Estimates, from a fitted model

For each compound: ML-estimated modulus of rigidity [GPa]; ML-estimated θ_D [K]; ML-estimated formation enthalpy [eV/atom]
LaRu0.376Ir0.564: 24.2 163 -0.54
FeSm2N4: 64 386 -1.1
Ho2Cd6Si3: 43.5 278 -0.31
La2C2.871O0.06: 42.9 344 -0.40
Nb2.53Si1.47: 117 509 -0.66
Zn3Sc2Ge3O12: 67 526 -2.5
TmO2Rh2Ge: 62 323 -1.9
CrInCu3F12: 27.1 329 -2.3
RbSeF5 (Pnma, #62): 7.4 182 -2.2
erbium disilicide (ErSi2): 41.6 330 -0.56
SmCe3Si8: 51 352 -0.67
Mn0.2Ti0.8Al0.97: 72 531 -0.40
YSi3 (Pm-3m, #221): 40.9 413 -0.37
scandium pyrogermanate (Sc2Ge2O7): 66 564 -2.9
Fe2HgB2 (Cmmm, #65): 78 397 -0.12
La0.1Sr0.9B6: 115 804 -0.47
Zr0.95Nb0.05C0.94: 167 691 -1.1
Ta2S5: 28.5 236 -1.0
CaDy2Cu2O6: 68 402 -2.7
Eu2S3: 33.7 264 -2.2
NaPbF5: 12.3 210 -2.3
Cs0.2Rb0.8: 0.83 51.3 -0.01
Cd4Ga6SO12: 34.5 345 -1.9
Na3TlCu5 (Imma): 19.2 224 0.04